Machine-learning estimates for possibly hypothetical materials (not simulated directly):

* Co5B2P (space group I4/mcm): ML-DFT-r2SCAN vibrational free energy (298 K) 29 meV/atom